Surrogate-model predictions

Compound & Space group & System & Method & Defect-pair binding energy for Mn_Hf(0) + v_O(+2) → Mn_Hf–v_O(+2) [eV] \\
\hline
monoclinic HfO2 & P21/c & Mn-on-Hf substitution in the first coordination shell of the O vacancy & surrogate HSE06 & 0.47 \\